compound; symmetry; functional; birefringence in the long-wavelength limit
RaSr₇Ta₃₂O₈₈; P312; ML-r2SCAN shifted to the HSE06 gap; 0.068